Machine-learning estimates, not calculations

[ML-HSE06] α-Al2O3, B on Al's site next to In on Al's site: binding energy (positive if they attract) (between neutral defects) = 0.31 eV